The numbers that follow are not calculations or measurements: all are machine-learned estimates of what the specified method would give. Some random noise has been added.

Based on ML-HSE06, the pair stabilization energy (energy saved by combining two neutral defects into a neutral complex) for Cu at an interstitial site and H on the Si sublattice in adjacent positions in the silicon lattice is estimated at about 2.98 eV.
Turning to a vacancy immediately neighbouring Ca at a site normally held by Ge in germanium, the ML-HSE06 binding energy (cost of moving the two defects far apart, all species neutral) amounts to 2.70 eV.
As for the Zn-on-Si substitution in the first coordination shell of S at an interstitial site in SiGe, ordered as zinc blende (the real alloy is random), the binding energy (separated minus paired, all defects neutral) with ML-HSE06 comes out at 1.1 eV.
The short answer is that the ML-HSE06 stepwise interstitial binding energy for an interstitial Al atom trapped by a vacancy whose nearest neighbours include two Ge in silicon (remark: all defects neutral) is 5.76 eV.
For reference, the ML-HSE06 defect-defect binding energy for SiGe, ordered as zinc blende (the real alloy is random) containing Y on the Si sublattice and the Ru_Si substitutional defect as nearest neighbours (remark: all defects neutral) is 1.2 eV.
